Rough figures, taken from calculations and perturbed at random

Compound & Symmetry & Case & Method & Result \\
\hline
alpha-quartz SiO2 & - & Sn on Si's site next to interstitial O & approximate HSE06 & transition level above valence band (+2/+1) 0.28 eV \\
monoclinic HfO2 & P21/c & Nb in place of one Hf atom & approximate HSE06 & thermodynamic +1/0 level above the valence band 4.27 eV \\